Machine-learning estimates, not calculations

compound	system	method	E<sub>b</sub> for La<sub>Al</sub><sup>0</sup> + Te<sub>N</sub><sup>0</sup> → (La<sub>Al</sub>–Te<sub>N</sub>)<sup>0</sup> (energy released on pairing) [eV]
AlN	La–Te complex (La<sub>Al</sub>–Te<sub>N</sub>)	ML-estimated HSE	0.6